Calculated results with some random noise added

Within approximate DFT-HSE06, the (Be_Ga–Zn_Ga) defect complex in monoclinic gallium oxide is found to have a binding energy (positive if they attract) (Be_Ga(0) + Zn_Ga(-1) → Be_Ga–Zn_Ga(-1)) of 0.14 eV.
Within approximate DFT-HSE06, the (C_Al–Ge_Al) defect complex in alpha-alumina (space group R3̄c, No. 167) (remark: C_Al–Ge_Al(-3) has rearranged away from the named sites; the host may rearrange around C_Al–Ge_Al(-3); the host may rearrange around C_Al(-2)) is found to have a binding energy (positive if they attract) (C_Al(-2) + Ge_Al(-1) → C_Al–Ge_Al(-3)) of 2.05 eV.
Within approximate DFT-HSE06, Ti on Hf's site next to interstitial H in HfZrO4 (space group Pc) (an ordered alloy) is found to have a transition level above valence band (+2/+1) of 0.65 eV.
B on Ga's site next to interstitial N in wurtzite GaN (space group P63mc) was studied in approximate DFT-HSE06, where its binding energy (positive if they attract) (between neutral defects) equals 1.39 eV.
Al on Hf's site next to Mg on Hf's site in HfO2 (space group Pca21) was studied in approximate DFT-HSE06 (remark: the host may rearrange around Al_Hf–Mg_Hf(0); the host may rearrange around Mg_Hf(0)), where its binding energy (positive if they attract) (between neutral defects) equals 1.9 eV.
The (B_Si–Crᵢ) defect complex in diamond cubic silicon was studied in approximate DFT-HSE06, where its binding energy (positive if they attract) (B_Si(-1) + Cr_i(+1) + h⁺ → B_Si–Cr_i(+1)) equals 0.53 eV.
Within approximate DFT-HSE06, the (Al_Si–V_O) defect complex in zircon-type ZrSiO₄ is found to have a binding energy (positive if they attract) (Fermi level at mid-gap) of 1 eV.
Migration of the nitrogen interstitial in tungsten (W) (space group Im3̄m, No. 229) (bcc) was studied in approximate DFT-r2SCAN, where its migration barrier (in all three dimensions) equals 0.31 eV.
Within approximate DFT-r2SCAN, migration of the oxygen interstitial in titanium disilicide (TiSi₂) (space group Fddd, No. 70) (C54) is found to have a migration barrier (along [1 0 0]) of 0.19 eV.
The (Na_Cu–Hᵢ) defect complex in cuprous oxide (Cu₂O) (space group Pn3̄m, No. 224) was studied in approximate DFT-HSE06, where its binding energy (positive if they attract) (Fermi level at the valence band's top) equals 0.42 eV.
The (Mg_Si–Ti_Si) defect complex in 4H-silicon carbide was studied in approximate DFT-HSE06, where its binding energy (positive if they attract) (Mg_Si(+1) + Ti_Si(0) → Mg_Si–Ti_Si(+1)) equals -0.24 eV.
The (Mg_Al–Mg_Al) defect complex in wurtzite aluminum nitride (space group P6₃mc, No. 186) was studied in approximate DFT-HSE06, where its binding energy (positive if they attract) (Mg_Al(0) + Mg_Al(0) + h⁺ → Mg_Al–Mg_Al(+1)) equals -0.29 eV.
Within approximate DFT-HSE06, the (Mg_Zr–Nb_Zr) defect complex in monoclinic zirconia is found to have a transition level above valence band (-1/-2) of 4.31 eV.
Within approximate DFT-HSE06, migration of the Se_S–V_S pair in zinc sulfide (ZnS) (space group F4̄3m, No. 216) (zinc-blende, +2 charge state) is found to have a migration barrier (in all three dimensions) of 1.69 eV.
Zr migration by the interstitial mechanism in GeO2 (space group P3121) (α-quartz, charge +2) was studied in approximate DFT-HSE06 (remark: At the highest saddle the closed shell isn't the lowest electronic state), where its migration barrier (along [0 0 1]) equals 2.63 eV.
The (Cl_S–Ta_Mo) defect complex in 2H-molybdenum disulfide was studied in approximate DFT-HSE06, where its binding energy (positive if they attract) (between neutral defects) equals 1.79 eV.
Within approximate DFT-HSE06, the (Ag_Zn–V_Zn) defect complex in B4 zinc oxide is found to have a transition level above valence band (+1/0) of 0.63 eV.
Within approximate DFT-HSE06, the (S_Ge–Fᵢ) defect complex in diamond-cubic germanium is found to have a binding energy (positive if they attract) (Fermi level at the conduction band's bottom) of 0.89 eV.
The (Ga_In–V_In) defect complex in bixbyite indium oxide (space group Ia3̄, No. 206) was studied in approximate DFT-HSE06, where its binding energy (positive if they attract) (Fermi level at mid-gap) equals 0.09 eV.
O on N's site next to O on N's site in h-BN (space group P63/mmc) was studied in approximate DFT-HSE06, where its binding energy (positive if they attract) (O_N(0) + O_N(+1) → O_N–O_N(+1)) equals 0.24 eV.
Within approximate DFT-HSE06, N_O in hexagonal lanthanum oxide (space group P3̄m1, No. 164) is found to have a transition level above valence band (0/-1) of 2.26 eV.
The (F_O–Nb_Ti) defect complex in anatase titanium dioxide (space group I4₁/amd, No. 141) was studied in approximate DFT-HSE06, where its binding energy (positive if they attract) (F_O(+1) + Nb_Ti(+1) → F_O–Nb_Ti(+2)) equals -0.6 eV.